# A fitted model's guesses for possibly hypothetical materials (not simulated directly)

ML-r2SCAN meta-GGA run on Fe66B25W9 metallic glass (remark: a learned potential made the glass) finished: mass density (ρ) = 8.83 g cm⁻³
ML-r2SCAN+rVV10 run on amorphous Si54B31Ti15 oxide (remark: a learned potential made the glass) finished: mass density (ρ) = 2.27 g cm⁻³
ML-r2SCAN+rVV10 run on amorphous 24.2In2O3–31.1GeO2–23.6WO3–21.1SnO2 (mol%) (remark: a learned potential made the glass) finished: mass density (ρ) = 6.16 g cm⁻³
ML-r2SCAN meta-GGA run on Co57B39Zr4 metallic glass (remark: a learned potential made the glass) finished: mass density (ρ) = 7.67 g cm⁻³
ML-r2SCAN+rVV10 run on a-Si0.72Al0.28O1.029N0.554 (remark: a learned potential made the glass) finished: mass density (ρ) = 2.76 g cm⁻³
ML-r2SCAN+rVV10 run on a-Ta49Si13Te38 (remark: a learned potential made the glass) finished: mass density (ρ) = 9.95 g cm⁻³
ML-r2SCAN meta-GGA run on amorphous N62P27Co11 (remark: a learned potential made the glass) finished: mass density (ρ) = 3.84 g cm⁻³
ML-r2SCAN+rVV10 run on amorphous Sn57In43 oxide (remark: a learned potential made the glass) finished: mass density (ρ) = 6.72 g cm⁻³
ML-r2SCAN+rVV10 run on amorphous 29.7In2O3–23.7Ga2O3–16.1Al2O3–30.5SnO2 (mol%) (remark: a learned potential made the glass) finished: mass density (ρ) = 5.81 g cm⁻³
ML-r2SCAN+rVV10 run on a-Ge15Si18S67 (remark: a learned potential made the glass) finished: mass density (ρ) = 2.20 g cm⁻³
ML-r2SCAN+rVV10 run on amorphous Si81Zr19 oxynitride with 19% N (remark: a learned potential made the glass) finished: mass density (ρ) = 2.95 g cm⁻³
ML-r2SCAN+rVV10 run on a-Ge69Si5Te26 (remark: a learned potential made the glass) finished: mass density (ρ) = 5.26 g cm⁻³
ML-r2SCAN+rVV10 run on amorphous 77.7SnO2–14.3B2O3–8TeO2 (mol%) (remark: a learned potential made the glass) finished: mass density (ρ) = 5.66 g cm⁻³
ML-r2SCAN+rVV10 run on a-Sb31Se32La37 (remark: a learned potential made the glass) finished: mass density (ρ) = 6.03 g cm⁻³
ML-r2SCAN+rVV10 run on amorphous Ge48Te15Se37 (remark: a learned potential made the glass) finished: mass density (ρ) = 4.98 g cm⁻³
ML-r2SCAN+rVV10 run on amorphous Ni47Ta39La14 oxide (remark: a learned potential made the glass) finished: mass density (ρ) = 7.12 g cm⁻³